Estimated by a model fitted to DFT

ML-r2SCAN run on GaP (space group F-43m), carbon hopping via vacancies, zinc-blende, on P's site, paired with a vacancy of P, charge +2 finished: migration enthalpy = 2.43 eV
ML-predicted r2SCAN run on MoS2 (space group P63/mmc), O(i) [0], bulk 2H finished: energy barrier for diffusion (excluding formation) = 1.42 eV